Surrogate-model predictions

Within ML-predicted r²SCAN+rVV10, cubic YPt3(100) on a tetragonal Pt2Si(101) substrate is found to have a W_sep of 3.17 J/m².
fluorite-type PtIn2(111) on an orthorhombic SrSn(010) substrate was studied in ML-predicted r²SCAN+rVV10, where its W_sep equals 1.02 J/m².
Within ML-predicted r²SCAN+rVV10, tetragonal MoO2(100) on a tetragonal CuGaSe2(103) substrate (remark: this method failed a lab check: work of separation) is found to have a W_sep of 0.9 J/m².
Within ML-predicted r²SCAN+rVV10, cubic ZrRh3(100) on an orthorhombic PtGeSe(010) substrate (remark: this method failed a lab check: work of separation) is found to have a W_sep of 2.56 J/m².
Within ML-predicted r²SCAN+rVV10, Im-3m Na(110) on Pa-3 PtP2(110) (remark: this method failed a lab check: work of separation) is found to have a W_sep of 1.48 J/m².
Within ML-predicted r²SCAN+rVV10, monoclinic Co2Al9(001) on a cubic ScNiSb(110) substrate (remark: this method failed a lab check: work of separation) is found to have a W_sep of 2.35 J/m².
Within ML-predicted r²SCAN+rVV10, cubic LaPt2(100) on a cubic CsH(100) substrate (remark: this method failed a lab check: work of separation) is found to have a W_sep of 1.01 J/m².
cubic Ti2C(111) on a hexagonal MoTe2(0001) substrate was studied in ML-predicted r²SCAN+rVV10 (remark: this method failed a lab check: work of separation), where its W_sep equals 2.24 J/m².
tetragonal Ir3Si(110) on an orthorhombic Ca2Ge(001) substrate was studied in ML-predicted r²SCAN+rVV10 (remark: this method failed a lab check: work of separation), where its W_sep equals 3.03 J/m².
cubic Nb3Ge(100) on a FeSi-type PdGa(100) substrate was studied in ML-predicted r²SCAN+rVV10, where its W_sep equals 3.74 J/m².
Within ML-predicted r²SCAN+rVV10, monoclinic Ga4GeO8(001) on an orthorhombic Ca2Si(001) substrate is found to have a W_sep of 1.71 J/m².
Fd-3m YIr2(110) on Pnma LaRhO3(100) was studied in ML-predicted r²SCAN+rVV10 (remark: this method failed a lab check: work of separation), where its W_sep equals 3.36 J/m².
yellow TlI(010) on a hexagonal Na3As(10-10) substrate was studied in ML-predicted r²SCAN+rVV10, where its W_sep equals 0.37 J/m².
Within ML-predicted r²SCAN+rVV10, tetragonal K2PtCl4(001) on a NaCl-type KI(100) substrate is found to have a W_sep of 0.17 J/m².
Within ML-predicted r²SCAN+rVV10, TiSi2(010) [Cmcm] on a cubic Nb3Sn(110) substrate is found to have a W_sep of 4.93 J/m².
Within ML-predicted r²SCAN+rVV10, Im-3m Nb(110) on P41212 SiO2(100) (remark: this method failed a lab check: work of separation) is found to have a W_sep of 2.76 J/m².